# A fitted model's guesses for known or invented materials (not first-principles results)

a-Ti-Zr-Mg-O (cation ratio Ti:Zr:Mg = 66:18:16) was studied in ML-r²SCAN+rVV10 (remark: a learned potential made the glass), where its Young's modulus equals 127 GPa.
Within ML-r2SCAN meta-GGA, amorphous iron-molybdenum-phosphorus alloy (89 at.% Fe, 5 at.% Mo and 6 at.% P) (remark: a learned potential made the glass; the modulus is about 15% above a fully relaxed glass's) is found to have a Young's modulus of 147 GPa.
Within ML-r²SCAN+rVV10, amorphous Zr51Hf32Al17 oxide (remark: a learned potential made the glass) is found to have a Young's modulus of 144 GPa.
a-Y-Ta-Si-O (cation ratio Y:Ta:Si = 48:34:18) was studied in ML-r²SCAN+rVV10 (remark: a learned potential made the glass), where its Young's modulus equals 100 GPa.
amorphous bismuth-arsenic-antimony-tellurium (44 at.% Bi, 14 at.% As, 9 at.% Sb and 33 at.% Te) was studied in ML-r²SCAN+rVV10 (remark: a learned potential made the glass), where its Young's modulus equals 26.3 GPa.
amorphous tantalum-selenium (44 at.% Ta and 56 at.% Se) was studied in ML-r²SCAN+rVV10 (remark: a learned potential made the glass), where its Young's modulus equals 65 GPa.
amorphous aluminum-carbon-nitrogen-hydrogen (23 at.% Al, 39 at.% C, 11 at.% N and 27 at.% H, 2.730 g/cm3) was studied in ML-r²SCAN+rVV10 (remark: a learned potential made the glass), where its Young's modulus equals 303 GPa.
Within ML-r²SCAN+rVV10, a-Si18.2Hf11.6B5Y3.9O37.3N23.9 (remark: a learned potential made the glass) is found to have a Young's modulus of 124 GPa.
Within ML-r²SCAN+rVV10, amorphous Ta80N20 oxide (remark: a learned potential made the glass) is found to have a Young's modulus of 87 GPa.
amorphous cobalt-zirconium-tantalum alloy (78 at.% Co, 13 at.% Zr and 9 at.% Ta) was studied in ML-r2SCAN meta-GGA (remark: a learned potential made the glass; the modulus is about 15% above a fully relaxed glass's), where its Young's modulus equals 145 GPa.
Within ML-r²SCAN+rVV10, amorphous tantalum-germanium-tellurium (24 at.% Ta, 21 at.% Ge and 55 at.% Te) (remark: a learned potential made the glass) is found to have a Young's modulus of 34.0 GPa.
a-Hf31.8Al3.9O54N10.3 was studied in ML-r²SCAN+rVV10 (remark: a learned potential made the glass), where its Young's modulus equals 159 GPa.